Surrogate-model predictions

| formula | symmetry | case | theory | result |
|---|---|---|---|---|
| monoclinic Ga2O3 | - | In at the Ga position complexed with Nb at the Ga position | estimated hybrid DFT (HSE06) | binding energy (positive if they attract) (In_Ga(0) + Nb_Ga(0) → In_Ga–Nb_Ga(0)) 0.04 eV |
| wurtzite GaN | - | Zn at the Ga position complexed with an O interstitial | ML-predicted hybrid DFT (HSE06) | binding energy (positive if they attract) (Zn_Ga(-1) + O_i(+1) → Zn_Ga–O_i(0)) 1.03 eV |
| C | Fd-3m | B on C's site next to K on C's site | estimated hybrid DFT (HSE06) | binding energy (positive if they attract) (between neutral defects) 3.91 eV |
| alpha-Al2O3 | R-3c | Mn at the Al position complexed with Zr at the Al position | ML-hybrid DFT (HSE06) | binding energy (positive if they attract) (Mn_Al(-1) + Zr_Al(-1) → Mn_Al–Zr_Al(-2)) 0.77 eV |
| monoclinic ZrO2 | P21/c | interstitial N next to interstitial Na | ML-predicted hybrid DFT (HSE06) | binding energy (positive if they attract) (between neutral defects) 3.12 eV |
| zinc-blende InP | F-43m | Li on In's site next to P on In's site | ML-estimated hybrid DFT (HSE06) | binding energy (positive if they attract) (Li_In(-2) + P_In(+2) → Li_In–P_In(0)) 1.25 eV |
| rhombohedral LaAlO3 | R-3c | Cl on O's site next to Hf on La's site | estimated hybrid DFT (HSE06) | binding energy (positive if they attract) (Cl_O(+1) + Hf_La(0) → Cl_O–Hf_La(+1)) 0.4 eV |
| bixbyite In2O3 | Ia-3 | S on O's site next to interstitial O | ML-hybrid DFT (HSE06) | binding energy (positive if they attract) (S_O(+4) + O_i(+1) → S_O–O_i(+5)) 2.06 eV |
| ZB GaAs | - | Cu at the Ga position complexed with a Cl interstitial | ML-hybrid DFT (HSE06) | binding energy (positive if they attract) (Fermi level at the conduction band's bottom) -0.13 eV |